β-AlGaO3/β-Ga1.25Al0.75O3 interface on β-Ga2O3(001) by an ML model of a dielectric-dependent hybrid with spin–orbit coupling (remark: this method failed a lab check) → VBO (β-AlGaO3 − β-Al0.75Ga1.25O3) -0.05 eV
β-Al0.75In0.5Ga0.75O3/β-AlGa0.5In0.5O3 interface on β-In0.25Ga1.75O3(001) by an ML model of a dielectric-dependent hybrid with spin–orbit coupling (remark: this method failed a lab check) → VBO (β-Al0.75In0.5Ga0.75O3 − β-AlIn0.5Ga0.5O3) 0.08 eV
CaSnO3/NaSbO3 interface on BiAl0.25Sc0.75O3(001) by an ML model of a dielectric-dependent hybrid with spin–orbit coupling (remark: this method failed a lab check) → VBO (CaSnO3 − NaSbO3) 0.00 eV
PbTiO3/KTa0.5Nb0.5O3 on LaAl0.75Ga0.25O3(001) by an ML model of a dielectric-dependent hybrid with spin–orbit coupling (remark: this method failed a lab check) → VBO (PbTiO3 − KTa0.5Nb0.5O3) 1.42 eV
β-Al0.25In0.5Ga1.25O3/β-Ga1.75In0.25O3 interface on β-Al0.75In0.5Ga0.75O3(010) by an ML model of a dielectric-dependent hybrid with spin–orbit coupling (remark: this method failed a lab check) → VBO (β-Al0.25In0.5Ga1.25O3 − β-In0.25Ga1.75O3) 0.14 eV
Ba0.5Pb0.5HfO3/KTa0.5Sb0.5O3 on LaScO3(001) by an ML model of a dielectric-dependent hybrid with spin–orbit coupling (remark: this method failed a lab check) → VBO (Ba0.5Pb0.5HfO3 − KTa0.5Sb0.5O3) 0.90 eV
YInO3/Ca0.5Ba0.5HfO3 interface on Ba0.5Pb0.5Hf0.5Ti0.5O3(001) by an ML model of a dielectric-dependent hybrid with spin–orbit coupling (remark: this method failed a lab check) → VBO (YInO3 − Ba0.5Ca0.5HfO3) 0.64 eV
KNb0.5Ta0.5O3/BaSnO3 interface on AgNbO3(001) by an ML model of a dielectric-dependent hybrid with spin–orbit coupling (remark: this method failed a lab check) → VBO (KTa0.5Nb0.5O3 − BaSnO3) 0.37 eV
KTaO3/AgSbO3 interface on LaScO3(001) by an ML model of a dielectric-dependent hybrid with spin–orbit coupling (remark: this method failed a lab check) → VBO (KTaO3 − AgSbO3) -0.69 eV
PbSnO3/Ba0.5Pb0.5Zr0.75Ge0.25O3 interface on SrZr0.5Ti0.5O3(001) by an ML model of a dielectric-dependent hybrid with spin–orbit coupling (remark: this method failed a lab check) → VBO (PbSnO3 − Ba0.5Pb0.5Zr0.75Ge0.25O3) -0.04 eV
SrZrO3/La0.5Y0.5Al0.25Sc0.75O3 on K0.5Ag0.5TaO3(001) by an ML model of a dielectric-dependent hybrid with spin–orbit coupling (remark: this method failed a lab check) → VBO (SrZrO3 − La0.5Y0.5Al0.25Sc0.75O3) -0.56 eV
β-InGaO3/β-Al1.25In0.5Ga0.25O3 interface on β-Al0.75In0.25GaO3(010) by an ML model of a dielectric-dependent hybrid with spin–orbit coupling (remark: this method failed a lab check) → VBO (β-InGaO3 − β-Al1.25In0.5Ga0.25O3) 0.35 eV